Q: What does ML-r2SCAN with HSE06's shift give for glassy Te₀.₅₆Hf₀.₃₆Zr₀.₀₈O₂ (remark: a learned potential made the glass; this method failed a lab check)?
A: The estimated Tauc bandgap E_g is 3.82 eV.

Q: What does ML-r2SCAN with HSE06's shift give for glassy AlYOxNy (Al:Y = 77:23, O:N = 35:65) (remark: a learned potential made the glass; this method failed a lab check)?
A: The estimated Tauc bandgap E_g is 3.89 eV.

Q: What does ML-r2SCAN with HSE06's shift give for amorphous Ti74In26 oxide (remark: a learned potential made the glass; this method failed a lab check)?
A: The estimated Tauc bandgap E_g is 3.98 eV.

Task: estimate the ML-r2SCAN with HSE06's shift result for glassy BaLaOxNy (Ba:La = 54:46, O:N = 90:10) (remark: a learned potential made the glass; this method failed a lab check).
Answer: estimated Tauc bandgap E_g 2.98 eV

Task: estimate the ML-r2SCAN with HSE06's shift result for amorphous Si46Ni26Ca17Al11 oxynitride with 30% N (remark: a learned potential made the glass; this method failed a lab check).
Answer: estimated Tauc bandgap E_g 4.19 eV

Q: What does ML-r2SCAN with HSE06's shift give for glassy SiYAlOxNy (Si:Y:Al = 44:33:23, O:N = 80:20) (remark: a learned potential made the glass; this method failed a lab check)?
A: The estimated Tauc bandgap E_g is 5.06 eV.

Q: What does ML-r2SCAN with HSE06's shift give for amorphous Hf95Ti3Al2 oxide (remark: a learned potential made the glass; this method failed a lab check)?
A: The estimated Tauc bandgap E_g is 4.85 eV.

Q: What does ML-r2SCAN with HSE06's shift give for amorphous Hf56Sr29Mg10Al5 oxide (remark: a learned potential made the glass; this method failed a lab check)?
A: The estimated Tauc bandgap E_g is 5.50 eV.

Q: What does ML-r2SCAN with HSE06's shift give for glassy Ta₀.₃₇Al₀.₃₃Ga₀.₂₆Nb₀.₀₄O₁.₉₁ (remark: a learned potential made the glass; this method failed a lab check)?
A: The estimated Tauc bandgap E_g is 4.79 eV.

Task: estimate the ML-r2SCAN with HSE06's shift result for amorphous Al80Ba20 oxide (remark: a learned potential made the glass; this method failed a lab check).
Answer: estimated Tauc bandgap E_g 5.58 eV

Task: estimate the ML-r2SCAN with HSE06's shift result for glassy Ta₀.₆Hf₀.₂₂Ti₀.₁₈O₂.₃ (remark: a learned potential made the glass; this method failed a lab check).
Answer: estimated Tauc bandgap E_g 4.45 eV

Task: estimate the ML-r2SCAN with HSE06's shift result for glassy SiCaYOxNy (Si:Ca:Y = 50:47:3, O:N = 24:76) (remark: a learned potential made the glass; this method failed a lab check).
Answer: estimated Tauc bandgap E_g 4.05 eV